crystal	space group	functional	θD (from mean phonon frequency) [K]
L12 tantalum trialuminide	-	ML-r2SCAN	464
ReNiDy₂O₆	#14	ML-r2SCAN	628
FeNiO₂	#166	ML-r²SCAN+U	596
AlSr₂GeP	#11	ML-r2SCAN	322